Estimates, from a fitted model

Columns: ML-estimated Debye temperature Θ_D [K]; ML-estimated heat of formation [eV/atom]; ML-estimated bulk modulus [GPa]; ML-estimated shear modulus [GPa]; ML-estimated average volume per atom [Å³ per atom]
CaMgNi4: 367 -0.20 112 51 14.56
RhSc2: 235 -0.73 97 17.1 19.59
Ga3Pt2Sm: 278 -0.86 132 54 17.75
NiReSn (Ima2, #46): 287 0.06 180 67 16.40
GaLa2Ni9: 352 -0.32 130 56 14.62
Ta0.92Cu4Sb6.8Sn5.2 (Im-3, #204): 232 -0.10 67 32.7 23.5
In3Ti: 279 -0.18 76 47.0 21.0
Ge6LuMo6: 462 -0.31 183 112 15.89